Approximate values: calculated results with some random noise added.

According to approximate PBE0, the binding energy (positive if they attract) (C_O(-1) + In_Ga(0) → C_O–In_Ga(-1)) for an In substitutional on Ga adjacent to a C substitutional on O in beta-gallia (C2/m) equals about -0.27 eV.
The approximate r2SCAN meta-GGA prediction for the migration barrier (in all three dimensions) of As migration by the interstitial mechanism in BN (F-43m, zinc-blende, charge +5) (remark: In r2SCAN a form with the displaced host atom further from the guest, or the host further rearranged, lies up to 1.0 eV below the lowest compact form) is 7.1 eV.
Note on a Mn substitutional on Ga adjacent to a Ca substitutional on Ga in wurtzite gallium mononitride (P6$_3$mc): transition level above valence band (0/-1) with approximate HSE06 hybrid DFT is 1.70 eV.
Turning to C on a lattice site adjacent to Bi on a lattice site in elemental silicon-I, the approximate r2SCAN meta-GGA lowest energy found relative to the nearest pair (charge +1, 3.85 Å apart) amounts to about -0.1 eV.
The entry for monolayer MoTeSe stacked on monolayer HfS$_2$ (remark: this method failed a lab check: barrier for holes) records the approximate r2SCAN+rVV10 with HSE06 band edges hole barrier from the lower sheet into the upper as about -1.4 eV.
Entry for vacancy-mediated vanadium diffusion on the Co sublattice in cobalt metal (Co) (P6$_3$/mmc, hcp): approximate r2SCAN meta-GGA activation energy of diffusion = 2.87 eV.
The approximate HSE06 hybrid DFT functional places the segregation energy (from the interior of Ge) for GaAs on Ge(001) with Tl incorporated on Ge sites at the interface (1.55×10¹⁴ atoms/cm²) at about -0.63 eV.
Next is Pna21 BeSiN2(100) on I41/amd ZrSiO4(110), where approximate r2SCAN+rVV10 with HSE06 band edges puts the valence offset (film less substrate) at about 3.5 eV.
According to approximate HSE06 hybrid DFT, the binding energy (positive if they attract) (N_O(+1) + S_O(+2) → N_O–S_O(+3)) for a S substitutional on O adjacent to a N substitutional on O in alpha-quartz silicon(IV) oxide (remark: the host may rearrange around N_O–S_O(+3); N_O–S_O(+3) may not be converged; S_O(+2) may not be converged; the host may rearrange around S_O(+2)) equals about 2.03 eV.
Modelling a F interstitial defect adjacent to a F interstitial defect in hexagonal gallium mononitride (remark: the host may rearrange around F_i–F_i(0); F_i can rearrange into a lower defect) with approximate HSE06 hybrid DFT, one finds that the binding energy (positive if they attract) (between neutral defects) is about 2.4 eV.
In the case of P63/mmc Pt2Si3(0001) on Cmcm YGe(111), the work of separation from approximate r2SCAN+rVV10 is 2.52 J/m².
Approximate r2SCAN meta-GGA puts the energy relative to the main interface site (in place of As, in the seventh atomic layer of GaAs) for N_As or N_P at the In$_{0.5}$Ga$_{0.5}$P/GaAs(001) interface (1.56×10¹⁴ atoms/cm²) at 0.22 eV.
Within approximate r2SCAN meta-GGA, the segregation energy (from the interior of AlN) for Bi in place of N at the interface of AlN on GaN(0001) (2.85×10¹⁴ per cm²) comes to -2.12 eV.
Entry for monolayer BiOCl stacked on monolayer PdS$_2$: approximate r2SCAN+rVV10 with HSE06 band edges electron barrier from the lower sheet into the upper = about -0.40 eV.
Modelling Sb hopping between interstitial positions in tungsten(IV) sulfide (WS$_2$) (P6$_3$/mmc, bulk 2H, net charge 0, unpaired electrons: 1) (remark: r2SCAN's barrier changed by -0.34 eV from the smaller supercell to the larger, so it may not be converged in the cell's size) with approximate r2SCAN meta-GGA, one finds that the migration barrier (within the (0 0 1) plane) is about 0.82 eV.
Within the approximate r2SCAN meta-GGA approximation, the binding energy (positive if they attract) (Bi_Ge(+1) + S_Ge(0) → Bi_Ge–S_Ge(+1)) for Bi on Ge's site next to S on Ge's site in diamond-cubic Ge (Fd-3m) takes the value about 1.0 eV.
